ML estimates for materials that may not exist:

| Formula | Symmetry | Case | Method | Remark | Result |
|---|---|---|---|---|---|
| Y3Ge2C12 | P-3m1 | (0001) surface | ML-r2SCAN+rVV10 | - | surface energy per unit area 0.19 J m-2 |
| NaSbO$_3$–SrSnO$_3$ heterointerface on NdGaO$_3$(001) | - | - | an ML model of a dielectric-dependent hybrid+SOC | this method failed a lab check | valence-band edge of NaSbO$_3$ above that of SrSnO$_3$ -0.24 eV |
| C$_{10}$H$_9$BrO$_3$ | #4 | - | ML-r2SCAN+rVV10 | - | bulk modulus 12.6 GPa |
| GaAs$_{1-x}$P$_x$ (x = 0.1875)–In$_{0.5}$Ga$_{0.5}$As$_{0.0625}$P$_{0.9375}$ heterointerface on Al$_{0.0625}$Ga$_{0.9375}$As(001) | - | - | ML-HSE06+SOC | this method failed a lab check | valence-band edge of GaAs$_{0.8125}$P$_{0.1875}$ above that of In$_{0.5}$Ga$_{0.5}$As$_{0.0625}$P$_{0.9375}$ 0.36 eV |
| Cs$_2$LiScF$_6$(111) surface | #225 | - | ML-r2SCAN | - | E$_{vac}$ − E$_{VBM}$ 7.12 eV |
| Hf$_2$Be$_{17}$(10$\bar{1}$4) surface | #194 | - | ML-r2SCAN | - | surface energy per unit area 2.75 J m-2 |
| CrWF$_6$ | #148 | - | ML-r2SCAN+U and HSE06 | - | static ε$_r$ 5.16 |
| Zn$_7$In$_3$O$_2$(001) surface | #139 | - | ML-r2SCAN+rVV10 | - | surface energy per unit area 0.47 J m-2 |
| HfGeO$_4$(001) deposited on KTbS$_2$(10$\bar{1}$4), lattice match 3 | - | - | ML-r2SCAN+rVV10 | this method failed a lab check | ideal work of separation 0.72 J m-2 |
| Fe$_2$CoAgSe$_8$ | #14 | - | ML-HSE06 | - | predicted bandgap energy 0.18 eV |
| CeSm$_2$Ru$_2$ | #15 | - | ML-r2SCAN | - | formation enthalpy -0.36 eV per atom |
| In$_x$Al$_{1-x}$As (x = 0.25)–AlAs heterointerface on Si$_{0.25}$Ge$_{0.75}$(001) | - | - | ML-HSE06+SOC | this method failed a lab check | valence-band edge of In$_{0.25}$Al$_{0.75}$As above that of AlAs 0.26 eV |
| Li4TaNb3O12 | R3 | Zn on Li's site, in the growth that favours it most | ML-r2SCAN with HSE06 band edges | further charges may be stable | formation energy (E$_F$ = E$_g$/2) -1.08 eV |
| FeHgSn$_2$ | #41 | - | ML-r2SCAN | - | Drude plasma energy ħΩ_p 3.47 eV |
| InP$_{1-x}$Sb$_x$ (x = 0.0625)–ZnSe heterointerface on InP(001) | - | - | ML-HSE06+SOC | this method failed a lab check | conduction-band edge of ZnSe above that of InP$_{0.9375}$Sb$_{0.0625}$ 0.36 eV |
| 1L GeSe in contact with Re(10$\bar{1}$0) | - | - | ML-r2SCAN+rVV10 with HSE06 band edges | this method failed a lab check | Schottky barrier height for electrons 0.81 eV |
| amorphous Se-Te-Ge (29 at.% Te and 4 at.% Ge, balance Se) | - | - | ML-r2SCAN with HSE06's shift | a learned potential made the glass; this method failed a lab check | predicted E$_g$ (Tauc) 0.94 eV |
| CrRh$_3$O$_6$ | #2 | - | ML-r2SCAN+U | - | formation enthalpy -1.29 eV per atom |
| La$_2$Pt$_7$Al$_{12}$(11$\bar{2}$1) surface | #174 | - | ML-r2SCAN | - | workfunction 4.10 eV |
| HfTa$_2$B$_4$ | #71 | - | ML-r2SCAN | - | bulk modulus 285 GPa |
| CaP2O6 | Pna21 | - | ML-r2SCAN | - | α$_V$/3 at room temperature 10.4 ppm/K |
| Sc$_2$NiPd | #123 | - | ML-r2SCAN, from the Fermi surface | - | average Drude plasma frequency 6.22 eV |
| InCrSe$_2$(10$\bar{1}$) surface | #8 | from the bulk band edges | ML-HSE06 | - | E$_{vac}$ − E$_{VBM}$ 4.91 eV |
| amorphous Fe88B8Co4 | - | - | ML-r2SCAN | a learned potential made the glass; the modulus is about 15% above a fully relaxed glass's | Young's modulus (Y) 153 GPa |